Machine-learning estimates:

[ML-r2SCAN+rVV10] SnCl (P-3m1, No. 164): formation enthalpy = -0.81 eV atom⁻¹